AgBiSF2 [Cmcm] was studied in ML-r2SCAN (remark: without LO-TO splitting), where its highest zone-center phonon frequency equals 385 cm⁻¹.
Within ML-r2SCAN, a (11-2) slab of nickel yttrium niobium oxide Ni2YNbO6 [P21/c] is found to have an ionization potential of 5.82 eV.
CoAl(110) on MgSiN2(100) (β-NaFeO2 structure) was studied in ML-r2SCAN+rVV10 (remark: this method failed a lab check), where its work of separation equals 2.18 J/m².
BaAlO(BO3) [P21/c] was studied in ML-HSE06, where its predicted band gap equals 6.16 eV.
a Zn(10-10) contact to ML SnS2 was studied in ML-r2SCAN+rVV10 with HSE06 band edges (remark: this method failed a lab check), where its electron barrier equals 0.18 eV.
W vacancy hopping in ditungsten nitride [P-31m] (path: the easiest) was studied in ML-r2SCAN on a learned potential's paths, where its migration barrier equals 2.73 eV.
Fr2LiSi3As [P213] was studied in ML-HSE06, where its formation energy equals -0.22 eV per atom.
Cs2Na2Al2Te6S [Imma] was studied in ML-r2SCAN, where its shear modulus equals 7.2 GPa.